Surrogate-model predictions

We ran ML-estimated HSE06 on the 1NN complex of a single Mg vacancy with substitutional Cl on the O site in rock-salt MgO and found that its pair binding energy (Cl_O(+1) + v_Mg(+1) → Cl_O–v_Mg(+2)) is 1.6 eV.
We ran ML-HSE06 on a nearest-neighbor pair of interstitial Cl and Mg replacing an In atom in zinc-blende InP and found that its fixed-charge binding energy (q = 0) is 0.83 eV.